ML estimates for real and hypothetical materials (not calculations).

When the Ba0.5Pb0.5Hf0.5Ti0.5O3–SrTi0.75Zr0.25O3 heterointerface on a (001) SrZrO3 substrate is calculated with an ML model of a dielectric-dependent hybrid + SOC (remark: this method failed a lab check), the VBO (first layer relative to the second layer) is 0.32 eV.
We ran ML-r²SCAN+rVV10 on a VSe2 contact to ML MoS2 and found that its unrelaxed separation energy per unit area is 0.31 J m-2.
When PtInS (Pmn2_1) is calculated with ML-r2SCAN, the predicted band gap E_g is 0.00 eV.
When ZrCuAs2 (P4/nmm) is calculated with ML-r²SCAN, quasi-harmonic to first order, the r2SCAN-calculated average linear thermal expansivity at room temperature is 13.6 ppm/°C.
We ran ML-r²SCAN+rVV10 on 2L-CrOCl (remark: this method failed a lab check) and found that its work of separation W_sep is 0.238 J m-2.
When a Gd substitutional on Zn in MgZnSe2 (P-4m2) is calculated with an ML model of the study of a defect (r²SCAN+rVV10, against HSE06's band edges, with one trapped carrier's self-interaction removed) (remark: further charges may be stable), the defect formation energy at mid-gap under the most favorable growth conditions is 0.73 eV.
When 2L-NbReTe4 is calculated with ML-r²SCAN+rVV10 (remark: this method failed a lab check), the work of separation W_sep is 0.347 J m-2.
When the Ca3GaSb3(100) surface (Pnma) is calculated with an ML model of the study of adsorption in HSE06+D4 (starting from r²SCAN+rVV10's structures), the energy of adsorption of sulfur from D4-corrected HSE06 is -1.10 eV.